## AsSb$_{3}$ glass
an ML model of a learned potential results
density: 5.73 g/cm^3

## amorphous As30Si70
an ML model of a learned potential results
density: 3.82 g/cm^3